Estimates, from a fitted model

compound | ML-estimated fundamental gap [eV]
Br$_3$H$_4$MnN is 4.35
Ru$_{0.96}$Os$_{0.04}$S$_{1.92}$ is 1.38
AlKS2 is 4.48
GaCu$_2$AgO$_4$ is 1.61
ErBi$_2$BrS$_4$ is 1.40
Tl$_{0.5}$Cu$_{4.5}$Ba$_2$Ca$_3$O$_{11}$ is 1.24
BaMg2As2 is 1.55
RhSiS is 1.14
Ag10Cd4Sn4O17 is 1.93
Al0.9Ga0.1As is 2.25
Fe$_2$SnTeSe$_2$S is 0.58
CsPb$_2$Cl$_{4.08}$Br$_{0.92}$ is 4.26
EuAlV$_2$O$_8$ is 2.85
CsTbGeSe$_4$ is 2.24
ordered FeTe$_{0.5}$S$_{0.5}$ is 0.69
Zr0.1BPd0.9F5 is 2.96
Sn0.98Zr0.02O2 is 3.89
Na$_4$Mg$_{0.6}$Hg$_{0.4}$Si$_2$Se$_6$ is 2.61
K2.7Na0.3Sb is 1.07
RbSmSnTe4 is 1.00
NaAl$_5$S$_6$ is 2.76
BeSnSb$_2$ is 0.52
SrLa4Mn4O15 is 2.03
NdTeBr is 1.80
LiBaFeO3 is 2.55
Sr2.8Y0.2Ge0.63Bi2.37Se8 is 0.84
BaNiSeF is 1.38
Mg$_2$Os$_4$O$_9$F$_2$ is 0.62
CeZn$_3$As$_3$ is 0.33
Ge$_{0.05}$Eu$_{0.95}$Se is 2.02
In$_{0.2}$Ga$_{0.8}$P is 2.24
Al1.9Y0.1WO6 is 3.97